Estimates for ideal, clean interfaces

cubic PbS(111) with a trigonal HfSe2(0001) overlayer | surrogate r2SCAN+rVV10 | work of separation: 0.3 J/m²
P63/mmc Ti3AlC2(0001) on Fddd Ag2SeO4(001) | surrogate r2SCAN+rVV10 (remark: this method failed a lab check: work of separation) | work of separation: 5.9 J/m²
trigonal CaMg2Bi2(0001) with a cubic TaC(100) overlayer | surrogate r2SCAN+rVV10 (remark: this method failed a lab check: work of separation) | work of separation: 1 J/m²
hexagonal WN(0001) with a monoclinic NbAs2(10-1) overlayer | surrogate r2SCAN+rVV10 | work of separation: 3.1 J/m²
cubic Pt(100) with a tetragonal CrO2(110) overlayer | surrogate r2SCAN+rVV10 | work of separation: 2 J/m²
cubic SrPd2(100) with a monoclinic Pd7Se2(10-1) overlayer | surrogate r2SCAN+rVV10 | work of separation: 2.8 J/m²
cubic ZrIr3(111) with a tetragonal CuAl2(110) overlayer | surrogate r2SCAN+rVV10 | work of separation: 4.6 J/m²
trigonal MgO2H2(0001) with a cubic PmPo(100) overlayer | surrogate r2SCAN+rVV10 (remark: this method failed a lab check: work of separation) | work of separation: 0.4 J/m²
cubic VFeSb(100) with a tetragonal ZnGeAs2(100) overlayer | surrogate r2SCAN+rVV10 | work of separation: 2.5 J/m²
tetragonal Co2B(211) with an orthorhombic TiSi(110) overlayer | surrogate r2SCAN+rVV10 | work of separation: 3.7 J/m²
rhombohedral KLaTe2(10-14) with a hexagonal Nb3Se4(10-10) overlayer | surrogate r2SCAN+rVV10 (remark: this method failed a lab check: work of separation) | work of separation: 1 J/m²
rhombohedral MgPdF6(01-12) with a rhombohedral Fe2O3(01-12) overlayer | surrogate r2SCAN+rVV10 | work of separation: 0.9 J/m²
orthorhombic FeP2(010) with an orthorhombic AlGaN2(100) [wurtzite (11-20)] overlayer | surrogate r2SCAN+rVV10 | work of separation: 2.2 J/m²
orthorhombic Cu2MgSiS4(010) with a hexagonal TiB2(0001) overlayer | surrogate r2SCAN+rVV10 (remark: this method failed a lab check: work of separation) | work of separation: 2.8 J/m²
cubic TmIn3(110) with a tetragonal Ta2B(101) overlayer | surrogate r2SCAN+rVV10 | work of separation: 3.1 J/m²
P4/nmm Ta2Se(001) on Pm-3m Cu3Au(100) | surrogate r2SCAN+rVV10 | work of separation: 1.2 J/m²